Approximate values from a learned model (not calculations):

ML-r²SCAN+U gives Hf7Ti2O9 (P1) (remark: without LO-TO splitting) a maximum zone-center phonon frequency (no LO-TO splitting) of 606 1/cm.
ML-r2SCAN meta-GGA gives Pt2Au (P63/mmc) (remark: without LO-TO splitting) a maximum zone-center phonon frequency (no LO-TO splitting) of 196 1/cm.
ML-r²SCAN+rVV10 gives CaGa2I6Br2 (Cmcm) (remark: without LO-TO splitting) a maximum zone-center phonon frequency (no LO-TO splitting) of 272 1/cm.
ML-r2SCAN meta-GGA gives Li2ZrN2 (P-3m1) (remark: without LO-TO splitting) a maximum zone-center phonon frequency (no LO-TO splitting) of 643 1/cm.
ML-r²SCANh gives SmO(NO3) (Aem2) (remark: without LO-TO splitting) a maximum zone-center phonon frequency (no LO-TO splitting) of 1658 1/cm.
ML-r²SCAN+U gives Rb2LiV3W6O24 (R-3) (remark: without LO-TO splitting) a maximum zone-center phonon frequency (no LO-TO splitting) of 954 1/cm.
ML-r2SCAN meta-GGA gives KH2PO3 (P21/c) (remark: without LO-TO splitting) a maximum zone-center phonon frequency (no LO-TO splitting) of 2974 1/cm.
ML-r2SCAN meta-GGA gives CaLaSb2 (R-3m) (remark: without LO-TO splitting) a maximum zone-center phonon frequency (no LO-TO splitting) of 176 1/cm.
ML-r2SCAN meta-GGA predicts that CsInO (C2/m) (remark: without LO-TO splitting) has a maximum zone-center phonon frequency (no LO-TO splitting) of 451 1/cm.
ML-r²SCAN+U predicts that Y2Ti2Fe2Cl3F13 (C2221) (remark: without LO-TO splitting) has a maximum zone-center phonon frequency (no LO-TO splitting) of 579 1/cm.
ML-r2SCAN meta-GGA gives C8H12N2O3 (P-1) (remark: without LO-TO splitting) a maximum zone-center phonon frequency (no LO-TO splitting) of 3261 1/cm.
ML-r²SCAN+rVV10 gives Li2NbAgBr6 (C2) (remark: without LO-TO splitting) a maximum zone-center phonon frequency (no LO-TO splitting) of 302 1/cm.
ML-r²SCAN+rVV10 gives RbAcZrSnS6 (P21/m) (remark: without LO-TO splitting) a maximum zone-center phonon frequency (no LO-TO splitting) of 370 1/cm.
ML-r²SCAN0 gives La2GdLuB4O12 (P21/c) (remark: without LO-TO splitting) a maximum zone-center phonon frequency (no LO-TO splitting) of 1378 1/cm.
ML-r²SCAN+U predicts that Bi2Re2O7 (Fd-3m) (remark: without LO-TO splitting) has a maximum zone-center phonon frequency (no LO-TO splitting) of 747 1/cm.
ML-r²SCAN+rVV10 gives RbBaI3 (R3m) (remark: without LO-TO splitting) a maximum zone-center phonon frequency (no LO-TO splitting) of 121 1/cm.
ML-r²SCAN+U predicts that KGe2VO6 (C2/c) (remark: without LO-TO splitting) has a maximum zone-center phonon frequency (no LO-TO splitting) of 901 1/cm.
ML-r²SCAN+rVV10 predicts that NaInSb4 (C2/c) (remark: without LO-TO splitting) has a maximum zone-center phonon frequency (no LO-TO splitting) of 191 1/cm.
ML-r²SCAN+rVV10 gives Sr2Cd2Sb2O (I4/mmm) (remark: without LO-TO splitting) a maximum zone-center phonon frequency (no LO-TO splitting) of 306 1/cm.
ML-r2SCAN meta-GGA predicts that Ca2CoMoO6 (C2/m) (remark: without LO-TO splitting) has a maximum zone-center phonon frequency (no LO-TO splitting) of 792 1/cm.
ML-r2SCAN meta-GGA gives Y5O3N3 (Pmm2) (remark: without LO-TO splitting) a maximum zone-center phonon frequency (no LO-TO splitting) of 607 1/cm.
ML-r²SCAN+U predicts that GaMnO(AsO4) (P-1) (remark: without LO-TO splitting) has a maximum zone-center phonon frequency (no LO-TO splitting) of 884 1/cm.
ML-r2SCAN meta-GGA predicts that Li3Sc(BO3)2 (P21/c) (remark: without LO-TO splitting) has a maximum zone-center phonon frequency (no LO-TO splitting) of 1363 1/cm.
ML-r2SCAN meta-GGA predicts that AgSnO(AsO4) (C2/c) (remark: without LO-TO splitting) has a maximum zone-center phonon frequency (no LO-TO splitting) of 867 1/cm.